Formula & Symmetry & Case & Method & Remark & Result \\
\hline
amorphous Si$_{0.75}$Zr$_{0.15}$K$_{0.1}$O$_{0.69}$N$_{0.78}$ & - & - & ML-r²SCAN+rVV10 & a learned potential made the glass & formation energy -1.98 eV/atom \\
Cr(110) on CeO2(111) (fluorite structure) & - & - & ML-r²SCAN+rVV10 with HSE06 band edges & - & electron barrier 0.61 eV \\
Rb$_4$K$_2$SbAs & P$\bar{3}$1m & - & ML-r²SCAN+rVV10 & - & hole mass 3.20 m_e \\
InNbO$_4$(110) with an AlAs(110) overlayer & - & - & ML-r²SCAN+rVV10 & this method failed a lab check & work of separation 1.34 J/m² \\
AlGe$_3$N$_5$ & P6$_3$mc & (10$\bar{1}$0) surface plane & ML-r²SCAN+rVV10 & - & ionization energy 5.51 eV \\
amorphous Fe$_{63}$P$_{16}$H$_{12}$Ta$_9$ & - & - & ML-r2SCAN & a learned potential made the glass & density 8.21 g/cm³ \\
Ca$_3$Rh$_2$PbO$_8$ & Cmcm & - & ML-HSE06 & - & estimated band gap 1.34 eV \\
ZnGa$_2$S$_4$ & I$\bar{4}$ & N$_\text{S}$ defect & ML-HSE06 & further charges may be stable & transition level above valence band (0/-1) 1.31 eV \\
Bi & R$\bar{3}$m & dilute-limit Cr incorporation & ML-r²SCAN+rVV10 & - & heat of solution from its element 1.63 eV \\
KBa$_3$Hf$_2$V$_2$In$_3$O$_{14}$ & Pc & - & ML-r²SCAN+rVV10 & - & estimated band gap 0.35 eV \\
BaSe(100)/hexagonal BN(0001) stack & - & - & ML-r²SCAN+rVV10 with HSE06 band edges & - & valence offset (film less substrate) 2.15 eV \\
cubic CdS(110) with an InTaO$_4$(110) overlayer & - & - & ML-r²SCAN+rVV10 & this method failed a lab check & work of separation 0.67 J/m² \\